# Values estimated by a neural network for known or invented materials

Calculations on amorphous ZrO<sub>2</sub>–PbO–TiO<sub>2</sub> (55 mol% ZrO<sub>2</sub>, 26 mol% PbO, 19 mol% TiO<sub>2</sub>) with ML-r2SCAN+rVV10 (remark: a learned potential made the glass) yield a formation energy of -3.14 eV per atom.
Calculations on amorphous ZnO-MgO (molar ratio 94:6) with ML-r2SCAN+rVV10 (remark: a learned potential made the glass) yield a formation energy of -1.59 eV per atom.
Calculations on amorphous Ge<sub>7</sub>Te<sub>70</sub>S<sub>23</sub> (at.%) with ML-r2SCAN+rVV10 (remark: a learned potential made the glass) yield a formation energy of 0.06 eV per atom.
Calculations on amorphous Si<sub>0.65</sub>La<sub>0.35</sub>O<sub>0.7</sub>N<sub>0.75</sub> with ML-r2SCAN+rVV10 (remark: a learned potential made the glass) yield a formation energy of -2.26 eV per atom.